Machine-learning estimates, not calculations

{"compound": "α-quartz silica", "space_group": "No. 154", "system": "F-vacancy pair (F_i–V_O)", "method": "ML-HSE06 hybrid DFT", "Eb (neutral defects, energy cost of separating the pair) [eV]": 3.03}